Surrogate-model predictions

compound	symmetry	case	functional	remark	result
diamond cubic Si	Fd-3m	interstitial Na next to interstitial vanadium (V, which isn't a vacancy)	ML-estimated HSE	shallow levels aren't counted	(+/2+) defect level below the bottom of the conduction band 0.57 eV
α-Al2O3	R-3c	Be on Al's site next to interstitial Ni	ML-predicted HSE06	shallow levels aren't counted	transition level below conduction band (0/-1) 3.14 eV
wurtzite AlN	-	S at a site normally held by N paired with C at an interstitial site at nearest-neighbour distance	ML-predicted HSE06	shallow levels aren't counted	+3/+2 transition level relative to the CBM (downward) 4.41 eV
bulk hexagonal BN	-	nearest-neighbor pair of a Si_B substitution and a P_B substitution	ML-HSE06	shallow levels aren't counted	charge transition level (0/-1) below the conduction band minimum 1.59 eV
monoclinic HfO2	P21/c	Nb on Hf's site next to interstitial vanadium (V, which isn't a vacancy)	ML-predicted HSE	shallow levels aren't counted	triple donor level (3+/2+) below Ec 2.83 eV
4H-SiC	P63mc	Ag substituting for Si next to Al replacing a C atom	surrogate HSE06	shallow levels aren't counted	transition level below conduction band (+1/0) 2.35 eV